Every entry in this file is a machine-learned estimate of what the listed functional would return, not a calculated or measured result. Some random noise has been added.

The ML-estimated HSE06 prediction for the binding energy (drop in energy from two distant neutral defects to one neutral pair) of Au at a site normally held by In and one Ag atom in an interstitial position in adjacent positions in the In0.5Ga0.5As, with In and Ga in alternate (001) planes (the real alloy is mostly random) lattice is 0.6 eV.
System: a defect pair in germanium with Mg substituting for Ge next to Mo on a host lattice site; functional: ML-estimated HSE06; neutral-state binding energy: about 1.08 eV.
The short answer is that the ML-estimated HSE06 binding energy (neutral pair relative to its separate neutral parts, positive if bound) for the 1NN complex of the B_i defect with one Ca atom in place of a host Cd atom in zinc-blende CdTe is about 0.7 eV.
For an extra Nb atom between lattice sites and a single As vacancy on neighbouring sites in zinc-blende AlAs, the pair stabilization energy (energy saved by combining two neutral defects into a neutral complex) expected from ML-estimated HSE06 is 2.5 eV.
The dopant segregation energy (best interface site relative to the semiconductor interior, negative if the interface is preferred) for Hf at an interstitial site sitting between the amorphous Ho0.7Si0.3O1.41N0.16 film and the Ge(001) surface (remark: an idealized interface; a learned potential made the glass), according to ML-estimated r2SCAN, is about -8.1 eV.
With the ML-estimated r2SCAN+rVV10 functional, the separation energy per unit area (after relaxation, impurity kept on the side that minimizes the energy) for Ce(111) on ZrC(001) (rock salt structure) with Ti at 5.4 atoms per nm² between them (remark: this method has passed no lab check, and failed one on pairs that react) works out to 2.78 J/m2.
For reference, the ML-estimated r2SCAN+rVV10 relaxed separation energy per unit area for W(110)/LaScO3(100) (orthorhombic perovskite structure) with N at a dose of 6.6e14 cm^-2 between film and substrate (remark: this method failed a lab check: a work of adhesion's change between two substrates) is 1.7 J/m².
